Surrogate-model predictions

baddeleyite-type hafnium dioxide, Ta-for-Hf substitution next to a Nb-for-Hf substitution (TaHf–NbHf) | ML-HSE06 (remark: shallow levels aren't counted) | ε(2+/1+) − Ev: 3.55 eV